# Machine-learning estimates for known or invented materials (not simulated directly)

amorphous (In2O3)0.429(WO3)0.471(ZnO)0.1 | ML-r2SCAN meta-GGA (remark: a learned potential made the glass) | static relative permittivity εr: 15.1
Ca3BeCu4Ni3 (I-43m) | ML-r2SCAN meta-GGA | ρ(300 K): 17.2 uOhm cm
Al(111) on Ti-ended Ti2AlC(0001) (211 MAX structure) | ML-r2SCAN+rVV10 (remark: this method failed a lab check) | reversible work per unit area to separate the interface into two free surfaces: 3.87 J/m^2
Li2V3Ni3O11 (P1) | ML-r2SCAN meta-GGA (remark: without LO-TO splitting) | highest optical phonon frequency at Γ: 868 cm^-1
cubic Al6Cd4O13 (No. 217) | ML-r2SCAN+rVV10 | shear modulus G: 35.1 GPa
tetragonal Al4FeSn2U2 (No. 139), neutral vacancy on the Fe sublattice (V_Fe), Fe-rich growth conditions | ML-r2SCAN meta-GGA | defect formation energy: 1.92 eV
orthorhombic CsGaTe3Zn (No. 63) | ML-r2SCAN meta-GGA | electronic dielectric permittivity εel (r2SCAN meta-GGA): 7.32
Zr5ScIn6Ni2 (R-3m) | ML-PBEsol + SOC | ρ(300 K): 72 uOhm cm
monoclinic KO6Y3 (No. 14) | ML-r2SCAN+U | E_form: -3.18 eV atom⁻¹
orthorhombic BiSbSe3 (100) surface (No. 62) | ML-r2SCAN+rVV10 | γ_surf: 0.25 J/m^2
hexagonal CuMg14Zn (No. 187) | ML-r2SCAN meta-GGA | predicted bandgap energy: 0.00 eV
Cu2GaAlSe2S2 (C2), Mg on Ga's site | ML-HSE06 hybrid DFT (remark: further charges may be stable) | E(0/-1) - E_VBM: 0.06 eV